Estimates from a network trained on simulations:

crystal; theory; remark; ρ [g/cm^3]
non-crystalline 61.7Nb2O5-25.2La2O3-13.1GeO2 (mol%); ML-r²SCAN+rVV10; a learned potential made the glass; 5.01
a-Fe43B24W33; ML-r2SCAN; a learned potential made the glass; 12.42
a-Fe55Co13Ta21Nb11; ML-r2SCAN; a learned potential made the glass; 10.58
non-crystalline Al0.54Ti0.46O0.742N0.658; ML-r²SCAN+rVV10; a learned potential made the glass; 3.65
non-crystalline 44.4Na2O-41.3SnO2-14.3B2O3 (mol%); ML-r²SCAN+rVV10; a learned potential made the glass; 3.88
non-crystalline Si0.46Nb0.33Y0.21O1.254N0.537; ML-r²SCAN+rVV10; a learned potential made the glass; 4.17
non-crystalline 64.9SnO2-19.9SiO2-10.5ZnO-4.7Ga2O3 (mol%); ML-r²SCAN+rVV10; a learned potential made the glass; 5.58
amorphous Ti87Ge13 oxide; ML-r²SCAN+rVV10; a learned potential made the glass; 3.95
non-crystalline Sb28Ge12Se50Te10; ML-r²SCAN+rVV10; a learned potential made the glass; 5.03
amorphous Pb32Te45Se23; ML-r²SCAN+rVV10; a learned potential made the glass; 6.63
non-crystalline 37In2O3·34.2ZnO·28.8SnO2; ML-r²SCAN+rVV10; a learned potential made the glass; 6.60
amorphous Si74Al15Ba11 oxynitride with 44% N; ML-r²SCAN+rVV10; a learned potential made the glass; 3.17
non-crystalline 55Ta2O5-25Al2O3-20Nb2O5 (mol%); ML-r²SCAN+rVV10; a learned potential made the glass; 6.02
non-crystalline Sb5Te41Se54; ML-r²SCAN+rVV10; a learned potential made the glass; 5.11
amorphous Si71Y23P6 oxynitride with 50% N; ML-r²SCAN+rVV10; a learned potential made the glass; 3.44
non-crystalline 64.1B2O3-29.1MgO-6.8La2O3 (mol%); ML-r²SCAN+rVV10; a learned potential made the glass; 2.73